Learned estimates of DFT results (not first-principles results).

We ran ML-r2SCAN+rVV10 on amorphous SiO$_{2}$-WO$_{3}$-B$_{2}$O$_{3}$ (18.2 mol% WO$_{3}$ and 7 mol% B$_{2}$O$_{3}$, balance SiO$_{2}$) (remark: a learned potential made the glass) and found that its per-atom formation energy is -2.74 eV per atom.